Output of a DFT surrogate for materials that may not exist (not first-principles results).

[ML-DFT-HSE06] amorphous Al69Si31 oxynitride with 27% N (remark: a learned potential made the glass): estimated E_gap (incl. tail states) = 4.3 eV
[ML-DFT-HSE06] amorphous Si50Sr31O19 oxynitride with 40% N (remark: a learned potential made the glass): estimated E_gap (incl. tail states) = 4.1 eV